Q: What does ML-r²SCAN+rVV10 give for a-(SiO2)0.44(HfO2)0.35(ZrO2)0.21 (remark: a learned potential made the glass)?
A: The ΔE_form is -3.34 eV/atom.

Task: estimate the ML-r²SCAN+rVV10 result for a-As44Sb17Se39 (at.%) (remark: a learned potential made the glass).
Answer: ΔE_form -0.02 eV/atom

Task: estimate the ML-r²SCAN+rVV10 result for In52Zn48 metallic glass (at.%) (remark: a learned potential made the glass).
Answer: ΔE_form 0.06 eV/atom

Q: What does ML-r²SCAN+rVV10 give for amorphous Sb15Sn4Se81 (remark: a learned potential made the glass)?
A: The ΔE_form is -0.04 eV/atom.

Q: What does ML-r²SCAN+rVV10 give for amorphous Sc14Ge15Se71 (remark: a learned potential made the glass)?
A: The ΔE_form is -0.46 eV/atom.

Task: estimate the ML-r²SCAN+rVV10 result for a-(WO3)0.54(BaO)0.28(TiO2)0.18 (remark: a learned potential made the glass).
Answer: ΔE_form -2.73 eV/atom

Task: estimate the ML-r2SCAN result for Pd78P22 metallic glass (at.%) (remark: a learned potential made the glass).
Answer: ΔE_form -0.41 eV/atom

Q: What does ML-r²SCAN+rVV10 give for amorphous Ni93Y7 oxide (remark: a learned potential made the glass)?
A: The ΔE_form is -1.54 eV/atom.